We used a machine-learned model to estimate what the named method would give for every value below; these are not calculations or measurements. Some random noise has been added.

At the ML-DFT-HSE06 level, the E_bind (> 0 is attractive) for neutral pair from neutral constituents for vanadium replacing Si adjacent to a native N interstitial in β-Si3N4 (No. 176) is about 4.5 eV.
Question: For a Na interstitial adjacent to As replacing Si in zinc-blende SiGe (ordered alloy structure), what is the pairing energy for neutral pair from neutral constituents (isolated defects minus complex) in ML-DFT-HSE06? Answer: 0.1 eV.
Within the ML-DFT-HSE06 approximation, the stepwise interstitial binding energy for a cluster of one Al substituted next to a vacancy in Ge after capturing an extra Ti atom between lattice sites (remark: all defects neutral) takes the value 2.3 eV.
Within the ML-r2SCAN+rVV10 approximation, the relaxed adhesion energy (work per area to split the interface, minimized over which surface keeps the impurity) for MgO(110) coated with Pd(001), with an amount of C equivalent to 1.05 ML at the boundary (remark: this method failed a lab check: a work of adhesion's change between two substrates) takes the value 1.99 J/m^2.
Modelling a tantalum dopant on a silicon site paired with the vanadium interstitial in zinc-blende Si0.5Ge0.5 (F-43m, #216, an ordered alloy) with ML-DFT-HSE06, one finds that the pairing energy (neutral defects, positive means attraction) is 2.2 eV.
Our ML-DFT-r2SCAN estimate of the dopant segregation energy (positive if the dopant prefers the semiconductor interior to every interface site) for a single N interstitial at the interface of Hf₃Si₂ on Si(111) (remark: an idealized interface) is -1.7 eV.
Our ML-r2SCAN+rVV10 estimate of the relaxed separation energy per unit area for an overlayer of Ir(111) on YF₃(111) with an amount of Si equivalent to 1/2 ML at the buried interface (remark: this method failed a lab check: a work of adhesion's change between two substrates) is 0.7 J/m^2.
As for a defect pair of a phosphorus dopant on an oxygen site and an aluminum interstitial in beta-Ga₂O₃, the binding energy (positive if they attract) (between neutral defects) with ML-DFT-HSE06 comes out at about 1.9 eV.
Going by ML-DFT-r2SCAN, the work of separation (relaxed, with the impurity staying on whichever surface gives the lower energy) for the Mo(110)-on-CoSi(110) interface carrying 1.2e15 atoms/cm² of H (remark: not checked against measurements) should be about 1.63 J/m^2.
